Machine-learning estimates, not calculations

## hexagonal La2O3 (P-3m1), Mn on La's site next to interstitial Co
surrogate HSE06 hybrid DFT results
remark: shallow levels aren't counted
transition level above valence band (+3/+2): 1.51 eV

## ferroelectric orthorhombic HfO2, Al–Na defect pair (AlHf–NaHf)
ML-predicted HSE06 hybrid DFT results
remark: shallow levels aren't counted
transition level above valence band (0/-1): 1.05 eV

## monoclinic Ga2O3, As–Cr defect pair (As_{O}–Cr_{i})
surrogate HSE06 hybrid DFT results
remark: shallow levels aren't counted
transition level above valence band (0/-1): 4.06 eV

## 2H-Se2W, H–Li defect pair (H_{i}–Li_{i})
ML-predicted HSE06 hybrid DFT results
remark: shallow levels aren't counted
transition level above valence band (+1/0): 1.18 eV

## α-Al2O3 (R-3c), Ga–Li defect pair (GaAl–LiAl)
surrogate HSE06 hybrid DFT results
remark: shallow levels aren't counted
transition level above valence band (0/-1): 1.19 eV

## rhombohedral AlLaO3 (R-3c), Sr–Ti defect pair (SrLa–TiLa)
ML-HSE06 hybrid DFT results
remark: shallow levels aren't counted
transition level above valence band (+1/0): 0.29 eV

## α-quartz GeO2 (P3121), Sc–C defect pair (Sc_{Ge}–C_{i})
ML-HSE06 hybrid DFT results
remark: shallow levels aren't counted
transition level above valence band (+1/0): 3.98 eV

## anatase TiO2 (I41/amd), Si on Ti's site next to a vacancy of Ti
surrogate HSE06 hybrid DFT results
remark: shallow levels aren't counted
transition level above valence band (0/-4): 1.87 eV

## quartz (O2Si) (P3221), P–H defect pair (P_{Si}–H_{i})
estimated HSE06 hybrid DFT results
remark: shallow levels aren't counted
transition level above valence band (0/-2): 7.21 eV

## GaN, F–N defect pair (F_{i}–N_{i})
estimated HSE06 hybrid DFT results
remark: shallow levels aren't counted
transition level above valence band (0/-1): 2.5 eV

## CaF2 (Fm-3m), Na–Zr defect pair (NaCa–ZrCa)
estimated HSE06 hybrid DFT results
remark: shallow levels aren't counted
transition level above valence band (+2/+1): 0.57 eV

## AlN, Mg–Re defect pair (MgAl–ReAl)
ML-estimated HSE06 hybrid DFT results
remark: shallow levels aren't counted
transition level above valence band (+1/0): 2.63 eV

## rutile O2Sn, W–H defect pair (W_{Sn}–H_{i})
ML-predicted HSE06 hybrid DFT results
remark: shallow levels aren't counted
transition level above valence band (+2/+1): 2.26 eV

## c-In2O3, N–Be defect pair (N_{O}–Be_{i})
ML-estimated HSE06 hybrid DFT results
remark: shallow levels aren't counted
transition level above valence band (+6/+5): 0.4 eV

## cubic CeO2, B–In defect pair (BCe–InCe)
ML-estimated HSE06 hybrid DFT results
remark: shallow levels aren't counted
transition level above valence band (0/-2): 1.22 eV

## HfO4Zr (Pc), W–vacancy defect pair (WHf–VZr), an ordered alloy
estimated HSE06 hybrid DFT results
remark: shallow levels aren't counted
transition level above valence band (-5/-7): 5.44 eV